# Estimates from a network trained on simulations for real and hypothetical materials (not first-principles results)

Formula	Theory	Remark	n-SBH [eV]
FePt(001) (P4/mmm)/Rb₂Te(111) (Fm-3m)	ML-r2SCAN+rVV10 with HSE06 band edges	this method failed a lab check	0.90